Surrogate-model predictions for possibly hypothetical materials:

Formula; Space group; System; Method; Remark; Result
glassy Al0.83Hf0.1Ba0.07O1.515; -; -; ML-r2SCAN+rVV10; a learned potential made the glass; energy of formation -3.3 eV atom⁻¹
Al3Sc(111)/Ni2Si(210) interface; -; -; ML-r2SCAN+rVV10; this method failed a lab check; work of separation 3.1 J m-2
β-Al1.25Ga0.75O3/β-Al1.5In0.5O3 on β-Ga2O3(001); -; -; an ML model of a dielectric-dependent hybrid + spin-orbit coupling; this method failed a lab check; conduction band offset ΔEc (positive if lower in β-Al1.25Ga0.75O3) -0.3 eV
CaMnMgAs2; I-4m2, #119; -; ML-r²SCAN; -; formation energy per atom -0.9 eV atom⁻¹
UTiN2; Pnma, #62; -; ML-r²SCAN; -; bulk modulus K 225 GPa
In4SnTe7; Pmn21, #31; tellurium self-interstitial; ML-HSE06; further charges may be stable; E(0/-) - E_VBM 1.3 eV
Lu5CdSc5SiO18; Pc, #7; -; ML-r²SCAN; -; CBM effective mass 0.9 m_e
Y2CaWO6; P-1, #2; -; ML-r2SCAN+U; -; CBM effective mass 3 m_e